Surrogate-model predictions

According to ML-r2SCAN+rVV10, a CoPt(100) (P4/mmm)/BaNbO3(100) (Pm-3m) stack has a work of separation (WoS) of 2.8 J m-2. According to ML-r2SCAN+rVV10, a CuAl2(211) (I4/mcm)/CdS(110) (F-43m) stack (remark: this method failed a lab check: work of separation) has a work of separation (WoS) of 1 J m-2.